Surrogate-model predictions

- α-quartz SiO2 (P3221), Cu on Si's site next to interstitial O: surrogate HSE association energy for E_F at the VBM (energy released on pairing) 2.05 eV
- TeZn (F-43m), titanium substituting for zinc neighboring yttrium substituting for zinc: surrogate HSE association energy for E_F at the CBM (energy released on pairing) 0.23 eV
- cubic SeZn, barium substituting for zinc neighboring a nitrogen interstitial: estimated HSE association energy for Ba_Zn (q = 0) + N_i (q = -1) -> (Ba_Zn–N_i) (q = -1) (energy released on pairing) 0.19 eV
- h-BN (P63/mmc), Ti on B's site next to a vacancy of N: ML-estimated HSE association energy for Ti_B (q = +1) + V_N (q = +1) -> (Ti_B–V_N) (q = +2) (energy released on pairing) 0.78 eV
- zinc-blende CdTe (F-43m), carbon substituting for cadmium neighboring indium substituting for cadmium: estimated HSE association energy for E_F at the VBM (energy released on pairing) -0.34 eV
- 4H-CSi, phosphorus substituting for carbon neighboring palladium substituting for carbon: ML-HSE association energy for neutral pair from neutral constituents (energy released on pairing) 1.58 eV
- HfO4Zr (Pc), sulfur substituting for oxygen neighboring zinc substituting for zirconium, alloy in an ordered configuration: ML-predicted HSE association energy for S_O (q = 0) + Zn_Zr (q = -4) -> (S_O–Zn_Zr) (q = -4) (energy released on pairing) 1.08 eV
- zinc-blende GeSi, phosphorus substituting for germanium neighboring a cobalt interstitial, alloy in an ordered configuration: surrogate HSE association energy for P_Ge (q = +1) + Co_i (q = 0) + e⁻ -> (P_Ge–Co_i) (q = 0) (energy released on pairing) 0.34 eV
- c-In2O3, arsenic substituting for oxygen neighboring carbon substituting for indium: ML-estimated HSE association energy for As_O (q = +1) + C_In (q = +1) -> (As_O–C_In) (q = +2) (energy released on pairing) 2.26 eV
- rutile (O2Ti), gallium substituting for titanium neighboring sodium substituting for titanium: estimated HSE association energy for Ga_Ti (q = +1) + Na_Ti (q = -1) -> (Ga_Ti–Na_Ti) (q = 0) (energy released on pairing) 0.65 eV
- romarchite (OSn), beryllium substituting for tin neighboring tantalum substituting for tin: ML-HSE association energy for Be_Sn (q = -2) + Ta_Sn (q = +1) -> (Be_Sn–Ta_Sn) (q = -1) (energy released on pairing) 0.62 eV
- sinoite (N2OSi2), carbon substituting for oxygen neighboring calcium substituting for silicon: ML-estimated HSE association energy for C_O (q = +1) + Ca_Si (q = +2) -> (C_O–Ca_Si) (q = +3) (energy released on pairing) 3.66 eV
- diamond cubic Si (Fd-3m), interstitial Cl next to interstitial Cu: estimated HSE association energy for Cl_i (q = 0) + Cu_i (q = 0) -> (Cl_i–Cu_i) (q = 0) (energy released on pairing) 0.88 eV
- hexagonal La2O3, phosphorus substituting for lanthanum neighboring a potassium interstitial: surrogate HSE association energy for P_La (q = +2) + K_i (q = +1) -> (P_La–K_i) (q = +3) (energy released on pairing) 0.32 eV
- wurtzite GaN (P6_3mc), cadmium substituting for gallium neighboring niobium substituting for gallium: ML-estimated HSE association energy for Cd_Ga (q = -1) + Nb_Ga (q = +1) -> (Cd_Ga–Nb_Ga) (q = 0) (energy released on pairing) 0.7 eV
- zinc-blende ZnS (F-43m), N on S's site next to Na on Zn's site: ML-estimated HSE association energy for N_S (q = +1) + Na_Zn (q = -1) -> (N_S–Na_Zn) (q = 0) (energy released on pairing) 1.26 eV
- monoclinic ZrO2 (P21/c), Nb on Zr's site next to interstitial N: ML-HSE association energy for Nb_Zr (q = +1) + N_i (q = -2) -> (Nb_Zr–N_i) (q = -1) (energy released on pairing) 0.85 eV
- beta-N4Si3, oxygen substituting for nitrogen neighboring tantalum substituting for silicon: ML-estimated HSE association energy for O_N (q = -1) + Ta_Si (q = -1) -> (O_N–Ta_Si) (q = -2) (energy released on pairing) 2.25 eV
- monoclinic HfO2 (P21/c), Ta on Hf's site next to interstitial Li: ML-predicted HSE association energy for Ta_Hf (q = -1) + Li_i (q = 0) -> (Ta_Hf–Li_i) (q = -1) (energy released on pairing) 0.42 eV
- zinc-blende AsGa, aluminum substituting for gallium neighboring cadmium substituting for gallium: surrogate HSE association energy for Al_Ga (q = 0) + Cd_Ga (q = -1) -> (Al_Ga–Cd_Ga) (q = -1) (energy released on pairing) 0.01 eV
- α-Al2O3, iron substituting for aluminum neighboring manganese substituting for aluminum: ML-predicted HSE association energy for Fe_Al (q = 0) + Mn_Al (q = +1) -> (Fe_Al–Mn_Al) (q = +1) (energy released on pairing) 0.27 eV
- cubic CeO2, copper substituting for cerium neighboring tellurium substituting for oxygen: ML-predicted HSE association energy for neutral pair from neutral constituents (energy released on pairing) 3.5 eV
- cassiterite (O2Sn), carbon substituting for oxygen neighboring an oxygen monovacancy: ML-HSE association energy for C_O (q = +2) + V_O (q = 0) -> (C_O–V_O) (q = +2) (energy released on pairing) 1.21 eV
- monoclinic Ga2O3, calcium substituting for gallium neighboring a beryllium interstitial: ML-estimated HSE association energy for Ca_Ga (q = 0) + Be_i (q = +2) -> (Ca_Ga–Be_i) (q = +2) (energy released on pairing) 0.54 eV